Rough figures, taken from calculations and perturbed at random.

For the conduction offset (film less substrate) for a Na$_{2}$S(111)/AlAs(110) heterostructure, the approximate r²SCAN+rVV10 with HSE06 band edges value is about 0.99 eV.
Modelling arsenic occupying the nitrogen site at the boundary between the Al$_{0.25}$Ga$_{0.75}$N layer and the underlying GaN(0001) (sheet concentration of 0.71×10¹⁴ atoms/cm²) with approximate r²SCAN, one finds that the segregation energy (from the interior of Al0.25Ga0.75N) is about -0.2 eV.
The approximate r²SCAN prediction for the lowest energy found relative to the nearest pair (charge +1, 3.61 Å apart) of the Sc$_{Zr}$-V$_{O}$ associate in monoclinic zirconium dioxide (#14) is about 0.4 eV.
At the approximate r²SCAN+rVV10 with HSE06 band edges level, the electron barrier from the lower sheet into the upper for the 2D heterostructure MoSeS/SnSe$_{2}$ is about 0.89 eV.
For the NiSi/Si(100) interface, with Au segregated at the interface (remark: this method failed its lab check), the hole barrier at the approximate r²SCAN with HSE06 band edges level of theory is about 0.67 eV.
Note that the approximate r²SCAN solute-vacancy binding energy (positive if they attract) for Mo migration by the vacancy mechanism in Ag (Fm-3m, fcc, on Ag's site, paired with a vacancy of Ag) is 0.04 eV.
Based on approximate r²SCAN, the partition energy (inside Si0.75Ge0.25 less inside Si) for Sb incorporated on Ge or Si sites at the boundary between the Si$_{0.75}$Ge$_{0.25}$ layer and the underlying Si(110) (sheet concentration of 1.19×10¹⁴ atoms/cm²) (remark: the alloy is an ordered stand-in) is estimated at 0.1 eV.
For the segregation energy from the bulk for tin replacing silicon at site 1 (surrounded by 3 Ti and 3 Si) in atomic plane 1 of sample 11 of an amorphous Ti$_{0.50}$Si$_{0.50}$ contact on silicon, the approximate HSE06 (Ansatz, unrelaxed, spin orbit: False) value is -0.42 eV.
The approximate r²SCAN+rVV10 with HSE06 band edges hole barrier for P-3m1 NiTe2(0001) on R-3m MgAl2Se4(0001) (remark: this method failed a lab check: a barrier's change between two metals on one substrate) is about 1.2 eV.
For Al on Hf's site next to Y on Hf's site in HfO2 (Pca21), the binding energy (positive if they attract) (Fermi level at the conduction band's bottom) at the approximate HSE level of theory is about -0.21 eV.
